Estimated by a model fitted to DFT

L21 Co2FeAl(100) deposited on cubic Ir(111) by ML-estimated r2SCAN+rVV10 → work of separation 5.07 J/m²
cubic PtAl(111) deposited on tetragonal PtS(100) by ML-estimated r2SCAN+rVV10 (remark: this method failed a lab check: work of separation) → work of separation 2.42 J/m²
tetragonal CuAu(001) deposited on cubic RbBr(100) by ML-estimated r2SCAN+rVV10 (remark: this method failed a lab check: work of separation) → work of separation 0.48 J/m²
hexagonal La10Si8O3(10-10) deposited on orthorhombic Cu3Sn(100) by ML-estimated r2SCAN+rVV10 → work of separation 1.99 J/m²
P63/mmc Os(0001) on P4132 Nb3Al2C(100) by ML-estimated r2SCAN+rVV10 → work of separation 4.78 J/m²
tetragonal Ga2Te5(101) deposited on rhombohedral NaLuS2(0001) by ML-estimated r2SCAN+rVV10 → work of separation 0.34 J/m²
bcc K(110) deposited on cubic Sc3InN(100) by ML-estimated r2SCAN+rVV10 → work of separation 0.8 J/m²
stannite Cu2CdSnTe4(001) deposited on cubic MgSe(100) by ML-estimated r2SCAN+rVV10 → work of separation 0.35 J/m²
tetragonal CdSnAs2(100) deposited on cubic TiCoSb(110) by ML-estimated r2SCAN+rVV10 → work of separation 1.69 J/m²
orthorhombic CaCl2(010) deposited on rhombohedral RbHoS2(10-14) by ML-estimated r2SCAN+rVV10 → work of separation 0.52 J/m²
fcc Pd(111) deposited on rhombohedral BaNiF6(10-10) by ML-estimated r2SCAN+rVV10 (remark: this method failed a lab check: work of separation) → work of separation 0.88 J/m²
Fd-3m YRh2(111) on I4/mmm TiGa3(001) by ML-estimated r2SCAN+rVV10 → work of separation 3.12 J/m²